Machine-learning estimates, not calculations

{"formula": "P63/mmc Cd (0001) grown on Pnnm In4Te3 (010)", "xc": "ML-r²SCAN+rVV10", "remark": "this method failed a lab check: work of separation", "ideal work of separation (W_sep) [J/m^2]": 0.3}
{"formula": "Cu3Au(111) on MoO2(100) (tugarinovite structure)", "xc": "ML-r²SCAN+rVV10", "remark": "this method has passed no lab check, and failed one on pairs that react", "separation work [J/m^2]": 1.65}
{"formula": "Mo (110)/YB2 (10−11)", "xc": "ML-r²SCAN+rVV10", "remark": "this method has passed no lab check, and failed one on pairs that react", "separation work [J/m^2]": 3.45}
{"formula": "I4/mmm Sr2TiO4 (110) grown on I-42d CuInS2 (101)", "xc": "ML-r²SCAN+rVV10", "ideal work of separation (W_sep) [J/m^2]": 1.17}
{"formula": "Pa-3 PdAs2(110) on I4/mmm Pr2O2Te(103)", "xc": "ML-r²SCAN+rVV10", "remark": "this method failed a lab check: work of separation", "ideal work of separation (W_sep) [J/m^2]": 0.88}
{"formula": "I4/m Ga2Te5 (100) grown on P-62m CaAgP (10-10)", "xc": "ML-r²SCAN+rVV10", "ideal work of separation (W_sep) [J/m^2]": 1.08}
{"formula": "P-3m1 Ag2F (01-11) grown on P-62m NaO (10-10)", "xc": "ML-r²SCAN+rVV10", "remark": "this method failed a lab check: work of separation", "ideal work of separation (W_sep) [J/m^2]": 1.44}
{"formula": "Pnma TiB (101) grown on P63/mmc MoTe2 (0001)", "xc": "ML-r²SCAN+rVV10", "remark": "this method failed a lab check: work of separation", "ideal work of separation (W_sep) [J/m^2]": 1.66}
{"formula": "P6/mmm YCu5 (0001) grown on Pmmn Ag3Sn (001)", "xc": "ML-r²SCAN+rVV10", "ideal work of separation (W_sep) [J/m^2]": 2.56}
{"formula": "I-4 Ni3P (110) grown on R32 Ni3Se2 (10-11)", "xc": "ML-r²SCAN+rVV10", "ideal work of separation (W_sep) [J/m^2]": 1.69}
{"formula": "P-3m1 SrMg2Sb2 (0001) grown on F-43m GaAs (110)", "xc": "ML-r²SCAN+rVV10", "ideal work of separation (W_sep) [J/m^2]": 0.69}
{"formula": "Im-3m Fe (111) grown on Fm-3m Th (111)", "xc": "ML-r²SCAN+rVV10", "ideal work of separation (W_sep) [J/m^2]": 4.04}
{"formula": "Re(0001) on YB-ended YB2(11−21) (aluminium diboride structure)", "xc": "ML-r²SCAN+rVV10", "remark": "this method has passed no lab check, and failed one on pairs that react", "separation work [J/m^2]": 4.28}
{"formula": "Pm-3n V3Sb (100) grown on Fm-3m Ca (100)", "xc": "ML-r²SCAN+rVV10", "ideal work of separation (W_sep) [J/m^2]": 1.77}
{"formula": "Pmmn RuB2 (110) grown on P63/mmc LaSeF (10-12)", "xc": "ML-r²SCAN+rVV10", "remark": "this method failed a lab check: work of separation", "ideal work of separation (W_sep) [J/m^2]": 1.3}
{"formula": "Pnma Ni3B (010) grown on I4/mcm Zr2Si (101)", "xc": "ML-r²SCAN+rVV10", "ideal work of separation (W_sep) [J/m^2]": 4.82}
{"formula": "K (110)/PtCoO2 (11−20)", "xc": "ML-r²SCAN+rVV10", "remark": "this method has passed no lab check, and failed one on pairs that react", "separation work [J/m^2]": 1.28}
{"formula": "P4/nmm ZrS(001) on Fm-3m Rh(111)", "xc": "ML-r²SCAN+rVV10", "ideal work of separation (W_sep) [J/m^2]": 2.55}
{"formula": "Pm-3m BaNbO3 (100) grown on P63/mmc Ti2GaC (0001)", "xc": "ML-r²SCAN+rVV10", "ideal work of separation (W_sep) [J/m^2]": 2.8}
{"formula": "Pmmn Cu3Sn(100) on Pm-3m ErMg(111)", "xc": "ML-r²SCAN+rVV10", "ideal work of separation (W_sep) [J/m^2]": 2.59}
{"formula": "Pm-3m VTc (111) grown on P6/mmm TaB2 (0001)", "xc": "ML-r²SCAN+rVV10", "ideal work of separation (W_sep) [J/m^2]": 4.97}
{"formula": "I41md TaP (103) grown on Fm-3m ZrO2 (110)", "xc": "ML-r²SCAN+rVV10", "remark": "this method failed a lab check: work of separation", "ideal work of separation (W_sep) [J/m^2]": 1.21}
{"formula": "P4/mmm NbIr (100) grown on Pm-3m HfIr3 (111)", "xc": "ML-r²SCAN+rVV10", "ideal work of separation (W_sep) [J/m^2]": 4.98}
{"formula": "P63/mmc Cr2AlC (0001) grown on Pbca ZnSb (010)", "xc": "ML-r²SCAN+rVV10", "remark": "this method failed a lab check: work of separation", "ideal work of separation (W_sep) [J/m^2]": 2.66}
{"formula": "Pm-3m CsBr(110) on I-42d CuInSe2(103)", "xc": "ML-r²SCAN+rVV10", "ideal work of separation (W_sep) [J/m^2]": 0.24}
{"formula": "P63/mcm Zr5Al3C (0001) grown on I222 Ag2BaSnS4 (010)", "xc": "ML-r²SCAN+rVV10", "remark": "this method failed a lab check: work of separation", "ideal work of separation (W_sep) [J/m^2]": 2.21}
{"formula": "Pm-3m MgPd(111) on P-3m1 Ni2In3(01-11)", "xc": "ML-r²SCAN+rVV10", "ideal work of separation (W_sep) [J/m^2]": 2.41}
{"formula": "I41/amd YSi2 (101) grown on Fddd TiSi2 (111)", "xc": "ML-r²SCAN+rVV10", "ideal work of separation (W_sep) [J/m^2]": 2.03}
{"formula": "F-43m ScNiSb (110) grown on Fm-3m RbF (100)", "xc": "ML-r²SCAN+rVV10", "ideal work of separation (W_sep) [J/m^2]": 0.61}
{"formula": "Fm-3m SrCl2(110) on Fm-3m Rb2Te(110)", "xc": "ML-r²SCAN+rVV10", "ideal work of separation (W_sep) [J/m^2]": 0.4}
{"formula": "I41/amd TiO2(112) on I4/mcm Ba3SiO5(110)", "xc": "ML-r²SCAN+rVV10", "ideal work of separation (W_sep) [J/m^2]": 1.5}
{"formula": "P-6m2 MoP (10-10) grown on Fm-3m Rb2O (110)", "xc": "ML-r²SCAN+rVV10", "remark": "this method failed a lab check: work of separation", "ideal work of separation (W_sep) [J/m^2]": 1.38}